A fitted model's guesses for real and hypothetical materials (not calculations):

Calculations on RbCdNO3Cl2 [P6_3/mmc] with ML-r²SCAN+rVV10 yield an estimated band gap of 4.04 eV. Calculations on Ni2AlAs2 [Pm] with ML-r²SCAN+rVV10 yield an estimated band gap of 0.00 eV.